# Surrogate-model predictions for known or invented materials (not simulated directly)

ML-r2SCAN+rVV10, from the Fermi surface run on PrZn2Ge2 (I4/mmm) finished: directionally averaged Drude plasma energy = 5.49 eV
ML-r²SCAN run on Y3SnSe2 (C2/m) finished: unscreened plasma frequency = 3.62 eV
ML-r²SCAN run on GaHfTa (Cmme) finished: unscreened plasma frequency = 4.26 eV
ML-r²SCAN run on SrAu2PZn (P4/nmm) finished: unscreened plasma frequency = 4.39 eV
ML-r²SCAN run on TiRh2InMn4 (I4/mmm) finished: unscreened plasma frequency = 2.96 eV
ML-r²SCAN run on Sm2Y4Si6W6C3 (Pmmn) finished: unscreened plasma frequency = 1.93 eV
ML-r²SCAN run on Lu2Ni12As7 (P-6) finished: unscreened plasma frequency = 2.04 eV
ML-r²SCAN run on ScPt6Sn (Fm-3m) finished: unscreened plasma frequency = 3.22 eV
ML-r²SCAN run on Li8Nd7Ge10 (Cmmm) finished: unscreened plasma frequency = 1.92 eV
ML-r²SCAN run on La2PdZn7 (P-4m2) finished: unscreened plasma frequency = 4.31 eV
ML-r2SCAN+rVV10 run on Rb5Sn3Br12 (P-62m) finished: unscreened plasma frequency = 0.76 eV
ML-r²SCAN run on AcMo6Se8 (R-3) finished: unscreened plasma frequency = 1.18 eV
ML-r²SCAN run on YMg11Cu (C2/m) finished: unscreened plasma frequency = 4.48 eV
ML-r²SCAN run on NbC (R-3m) finished: unscreened plasma frequency = 5.45 eV
ML-r²SCAN run on LiZr3In4 (P4/mmm) finished: unscreened plasma frequency = 4.06 eV
ML-r²SCAN run on Ba2Ag3InGa4 (P-4m2) finished: unscreened plasma frequency = 4.49 eV
ML-r²SCAN run on Zr5Si3 (I4/mcm) finished: unscreened plasma frequency = 2.56 eV
ML-r²SCAN run on SrLi2Zn9 (I41/amd) finished: unscreened plasma frequency = 3.94 eV
ML-r²SCAN run on Sr3LaPd8 (P63/mmc) finished: unscreened plasma frequency = 2.60 eV
ML-r²SCAN run on CaIrGeN (P4/nmm) finished: unscreened plasma frequency = 2.34 eV
ML-r²SCAN run on Li4AmSb2 (R-3m) finished: unscreened plasma frequency = 1.30 eV
ML-r²SCAN run on CoBeSe4 (P21/c) finished: unscreened plasma frequency = 1.62 eV
ML-r²SCAN run on Sc5In2Te2 (Cmce) finished: unscreened plasma frequency = 1.45 eV
ML-r2SCAN, from the Fermi surface run on Sr3MgAl2Ag9Au (Immm) finished: directionally averaged Drude plasma energy = 4.19 eV